monolayer Bi2Te3 on graphite; ML-r2SCAN+rVV10 with HSE06 band edges (remark: this method failed a lab check); n-type Schottky barrier -0.4 eV
titanium (space group P6₃/mmc, #194), dilute Rh solute; ML-r2SCAN meta-GGA; dissolution energy from the elemental solute -0.9 eV
TiS₂–monolayer MoS₂ interface; ML-r2SCAN+rVV10 with HSE06 band edges (remark: this method failed a lab check); n-type Schottky barrier 1.6 eV
Ti₈Bi₂C (space group Pc, #7); ML-r2SCAN meta-GGA; E_f -0.3 eV/atom
Ca₂Zn(BO₃)₂ (space group C2/m, #12); ML-r2SCAN meta-GGA (remark: without LO-TO splitting); maximum zone-center phonon frequency (no LO-TO splitting) 1280 1/cm
RhBO₃ (space group P6₃22, #182), H interstitial defect; ML-r2SCAN with HSE06 band edges (remark: further charges may be stable); donor level (0/+1) above E_v 2.2 eV
In₂As₃P₃C₆S₆ (space group Amm2, #38); ML-r2SCAN and PBEsol; static dielectric constant κ 10
La₃GaCo₅Ge₅ (space group Imm2, #44); ML-r2SCAN meta-GGA; predicted band gap 0.0 eV
Tl(0001)/B-terminated Mo₂B(001) stack; ML-r2SCAN+rVV10 (remark: this method failed a lab check); work of separation W_sep 1.5 J/m2
K₃NaTe₂O₈ (space group P3̄m1, #164); ML-r2SCAN meta-GGA (remark: without LO-TO splitting); maximum zone-center phonon frequency (no LO-TO splitting) 860 1/cm
Al₂₃.₅Mg₁₃.₂Sc₆O₅₇.₄ glass; ML-r2SCAN meta-GGA (remark: a learned potential made the glass); predicted band gap (tail states included) 4.0 eV
PbCaBr6 (space group P-31m); ML-r2SCAN+U+rVV10; hole effective mass 2.6 m_e
Ga₀.₉₃₇₅Al₀.₀₆₂₅As₀.₅P₀.₅–In₀.₈₁₂₅Ga₀.₁₈₇₅As₀.₆₂₅P₀.₃₇₅ heterointerface on InAs(001); ML-HSE06 with spin–orbit coupling (remark: this method failed a lab check); conduction-band offset (second layer minus the first layer) -0.3 eV
Ho₃Lu₂Hf₅Ge₅ (space group Pc, #7); ML-r2SCAN meta-GGA (remark: 4f levels left out); predicted band gap 0.0 eV
Cmcm Gd3NbO7(111) on Amm2 BaTiO3(010); ML-r2SCAN+rVV10 with HSE06 band edges (remark: 4f levels left out); valence-band offset (film minus the substrate) 0.2 eV
Sc₂Ga₂Ag₂Pd₁₅Rh (space group P4/mmm, #123), (1 1 1)-oriented surface; ML-r2SCAN meta-GGA; surface energy γ 1.6 J/m2
cubic BaSnO₃(110)/tetragonal CuInS₂(110) interface; ML-r2SCAN+rVV10 (remark: this method failed a lab check); work of separation W_sep 1.2 J/m2
Ni₅(TeO₃)₄Cl₂ (space group P1̄, #2); ML-r2SCAN+U; hole effective mass 8 m_e
D0a TaNi₃(100)/hexagonal InN(101̄0) interface; ML-r2SCAN+rVV10 with HSE06 band edges (remark: this method failed a lab check); n-type Schottky barrier -0.7 eV
CaHg₈Zn₇O₁₆ (space group C2/m, #12); ML-PBEsol+U (remark: without LO-TO splitting); maximum zone-center phonon frequency (no LO-TO splitting) 671 1/cm
arsenic-selenium glass (12 at.% As and 88 at.% Se); ML-r2SCAN+D3 (remark: a learned potential made the glass); predicted electronic band gap ignoring tail states 1.6 eV
TiV₅Mo₄ (space group P4/mmm, #123), (1 1 0)-oriented surface; ML-r2SCAN meta-GGA; surface energy γ 2.6 J/m2
c-BN(110) with a ScRu overlayer; ML-r2SCAN with HSE06 band edges (remark: this method failed a lab check); n-type Schottky barrier 3.1 eV
NaZnBe₃F₉ (space group P6̄c2, #188); ML-r2SCAN meta-GGA (remark: without LO-TO splitting); maximum zone-center phonon frequency (no LO-TO splitting) 956 1/cm